These calculated values have been blurred a little, so none is exact.

For a system consisting of interstitial F at the Al₀.₂₅Ga₀.₇₅As/GaAs(001) interface (0.78 x 10^14 cm^-2), the approximate r²SCAN E(solute at interface) − E(solute in bulk Al₀.₂₅Ga₀.₇₅As) is 0.05 eV.
In the case of the Si/Si₀.₇₅Ge₀.₂₅(001) heterojunction with Cu incorporated interstitially at the interface (1.66 x 10^14 cm^-2) (remark: the alloy is an ordered stand-in), the E(solute at interface) − E(solute in bulk Si₀.₇₅Ge₀.₂₅) from approximate HSE06 is -0.06 eV.
As for the Si/Si₀.₇₅Ge₀.₂₅(001) heterojunction with Br incorporated interstitially at the interface (1.66 x 10^14 cm^-2) (remark: the alloy is an ordered stand-in), the impurity energy at the interface relative to the Si interior with approximate HSE06 comes out at about -0.1 eV.
Note on substitutional Ga on Ge or Si sites at the Si₀.₇₅Ge₀.₂₅/Si(001) interface (1.69 x 10^14 cm^-2) (remark: the alloy is an ordered stand-in): E(solute at interface) − E(solute in bulk Si₀.₇₅Ge₀.₂₅) with approximate r²SCAN is about 0.1 eV.
